# Learned estimates of DFT results for possibly hypothetical materials

According to ML-r2SCAN+U, the (10-10) face of magnesium nickel oxide (Mg2Ni3O8) (space group P6_3mc) (from the bulk band edges) has an ionization energy of 7.35 eV.
At the ML-HSE06 level, ordered Mg0.2Cd0.8Se (11-20) (space group P3m1) (from the bulk band edges) shows an ionization energy of 6.23 eV.
At the ML-r2SCAN+rVV10 level, the (011) face of cadmium titanium oxide (Cd3Ti2O7) (space group Cmc2_1) (from the bulk band edges) shows an ionization energy of 6.69 eV.
According to ML-HSE06, NH4LiTeO4 (110) (space group Pna2_1) (from the bulk band edges) has an ionization energy of 6.84 eV.
According to ML-r²SCAN, CuFe2SeF12 (11-20) (space group R-3) (from the bulk band edges) has an ionization energy of 8.34 eV.
According to ML-r²SCAN, the (105) face of cobalt oxide (CoO2) (space group I4/mmm) (from the bulk band edges) has an ionization energy of 7.40 eV.
According to ML-r²SCAN, the (110) face of gadolinium lutetium oxide (GdLuO3) (space group Iba2) (from the bulk band edges) has an ionization energy of 4.98 eV.
According to ML-r²SCAN, Al2BaGe2O8 (10-10) (space group P-3) (from the bulk band edges) has an ionization energy of 7.87 eV.
According to ML-HSE06, Na3PO2S2 (100) (space group Pbca) (from the bulk band edges) has an ionization energy of 5.59 eV.
At the ML-r2SCAN+rVV10 level, the (11-21) face of palladium sulfide (PdS2) (space group P-3m1) (from the bulk band edges) shows an ionization energy of 5.73 eV.
According to ML-HSE06, the (010) face of potassium silver indium phosphide (K2AgInP2) (space group Ibam) (from the bulk band edges) has an ionization energy of 2.32 eV.
According to ML-HSE06, C18H16Cl4N2O2 (10-3) (space group P-1) (from the bulk band edges) has an ionization energy of 6.07 eV.
At the ML-HSE06 level, Rb2TeSe4 (20-1) (space group C2/m) (from the bulk band edges) shows an ionization energy of 4.42 eV.
According to ML-r²SCAN, the (11-1) face of cadmium rhodium fluoride (CdRhF5) (space group C2/c) (from the bulk band edges) has an ionization energy of 6.99 eV.
At the ML-r²SCAN level, the (311) surface of YHfSbO6 (space group F-43m) (from the bulk band edges) shows an ionization energy of 6.82 eV.
According to ML-HSE06, the (11-20) face of bismuth telluride (Bi2Te3) (space group R-3) (from the bulk band edges) has an ionization energy of 5.14 eV.
At the ML-r2SCAN+rVV10 level, K2IrO6H6 (001) (space group P-1) (from the bulk band edges) shows an ionization energy of 3.20 eV.
At the ML-HSE06 level, the (11-20) face of magnesium cadmium zinc arsenide (MgCdZnAs2) (space group P3m1) (from the bulk band edges) shows an ionization energy of 4.67 eV.
At the ML-r²SCAN level, CaB4O7 (001) (space group Pnma) (from the bulk band edges) shows an ionization energy of 7.58 eV.
At the ML-HSE06 level, the (131) surface of KAs2 (space group C2/m) (from the bulk band edges) shows an ionization energy of 3.72 eV.
According to ML-r²SCAN, Tl2GeO4 (100) (space group Fddd) (from the bulk band edges) has an ionization energy of 6.57 eV.
At the ML-HSE06 level, Zn2BaGe2O7 (31-1) (space group P2_1/c) (from the bulk band edges) shows an ionization energy of 7.99 eV.
At the ML-r²SCAN level, the (110) face of europium iron oxide (Eu3FeO6) (space group Cmc2_1) (from the bulk band edges) shows an ionization energy of 4.53 eV.
According to ML-r²SCAN, the (102) face of indium vanadium oxide (InVO4) (space group Pnc2) (from the bulk band edges) has an ionization energy of 7.80 eV.
At the ML-HSE06 level, the (001) face of hafnium fluoride (HfF4) (space group P2_1/c) (from the bulk band edges) shows an ionization energy of 12.06 eV.
According to ML-r²SCAN, the (010) surface of BaCuBiS3 (space group Cmcm) (from the bulk band edges) has an ionization energy of 3.45 eV.
According to ML-r²SCAN, the (111) face of yttrium oxide (Y2O3) (space group Ia-3) (from the bulk band edges) has an ionization energy of 6.22 eV.
According to ML-HSE06, SrK2P2O7 (010) (space group P2_1/c) (from the bulk band edges) has an ionization energy of 6.74 eV.
At the ML-HSE06 level, the (110) surface of CaY2Ge4O12 (space group P4/nbm) (from the bulk band edges) shows an ionization energy of 7.99 eV.
At the ML-r²SCAN level, the (010) surface of Ge2Cr2O7 (space group C2/m) (from the bulk band edges) shows an ionization energy of 6.49 eV.
According to ML-HSE06, SnAs4Se7 (10-13) (space group P-3m1) (from the bulk band edges) has an ionization energy of 4.97 eV.
According to ML-r²SCAN, the (001) surface of ZrMnZnCoO6 (space group P1) (from the bulk band edges) has an ionization energy of 5.75 eV.